A fitted model's guesses for materials that may not exist.

Ca5Nd12Se11N8 in P4mm by ML-r2SCAN meta-GGA → hole mass 1.10 m_e